Formula  Symmetry  Case  Method  Remark  Result
Ag2F(01-11) on top of GeSe(001)  -  -  ML-r2SCAN+rVV10 with HSE06 band edges  this method failed a lab check  electron injection barrier 0.85 eV
tetragonal VPd2Ru intermetallic  No. 123  (001) surface  ML-RPBE  -  DFT-RPBE adsorption energy E_ads of O 0.48 eV
monoclinic potassium beryllium chloride (K2BeCl4)  No. 12  -  ML-r²SCAN  -  shear modulus G 7.5 GPa
amorphous Ge36Sb32Se32  -  -  ML-r2SCAN+rVV10  a learned potential made the glass  mass per unit volume 5.32 g/cc
Zr3Pt4Sb4  P-43m  -  ML-r²SCAN  -  predicted energy band gap 1.19 eV
Mo5Si3(101)/cubic HfO2(111) stack, fit 3  -  -  ML-r2SCAN+rVV10  this method failed a lab check  interface separation energy 1.63 J m⁻²
monoclinic cesium thallium mercury bromide (CsTlHgBr4)  No. 11  -  ML-HSE06  -  predicted energy band gap 3.41 eV
film of a-In0.9Ta0.1O1.6 on GaN  -  -  ML-r2SCAN with hybrid band edges  a learned potential made the glass; this method failed a lab check  conduction band lineup (In0.9Ta0.1O1.6 measured from GaN) -1.25 eV
Rb2PtCl6(111) deposited on RbNdS2(0001)  -  -  ML-r2SCAN+rVV10 with HSE06 band edges  4f levels left out  valence band lineup (Rb2PtCl6 measured from RbNdS2) -2.04 eV
P63mc CdSe(11-20) on I-42m Cu2ZnGeS4(110), fit 2  -  -  ML-r2SCAN+rVV10 with HSE06 band edges  -  valence band lineup (CdSe measured from Cu2ZnGeS4) -0.20 eV
AuPo2Te3  Cmcm  -  ML-LDA  -  predicted energy band gap 0.00 eV
MoSi2(101) on top of InN(10-10)  -  -  ML-r2SCAN+rVV10 with HSE06 band edges  this method failed a lab check  electron injection barrier -0.78 eV